Surrogate-model predictions

- P-6m2 MoP(10-11) on Fm-3m NiSi2(110): ML-predicted r2SCAN+rVV10 work of separation 2.88 J/m²
- RuO$_2$(101) [P4$_2$/mnm] with a V$_5$Si$_3$(101) [I4/mcm] overlayer: ML-predicted r2SCAN+rVV10 work of separation 4.43 J/m²
- Cmcm DyCl3(001) on C2/c SrGa4O7(100): ML-predicted r2SCAN+rVV10 work of separation 0.36 J/m²
- BaI$_2$(001) [Pnma] with a KF(100) [Fm$\bar{3}$m] overlayer: ML-predicted r2SCAN+rVV10 work of separation 0.3 J/m²
- CaPtF$_6$(12$\bar{3}$2) [R$\bar{3}$] with a W(110) [Im$\bar{3}$m] overlayer: ML-predicted r2SCAN+rVV10 (remark: this method failed a lab check: work of separation) work of separation 3.17 J/m²
- FeNi$_3$(111) [Pm$\bar{3}$m] with an Y$_5$Si$_3$(0001) [P6$_3$/mcm] overlayer: ML-predicted r2SCAN+rVV10 work of separation 3.28 J/m²
- PtTe$_2$(0001) [P$\bar{3}$m1] with an YbHg(111) [Pm$\bar{3}$m] overlayer: ML-predicted r2SCAN+rVV10 work of separation 1.42 J/m²
- P63/mmc Pt2Si3(0001) on Im-3m Mo(111): ML-predicted r2SCAN+rVV10 work of separation 4.46 J/m²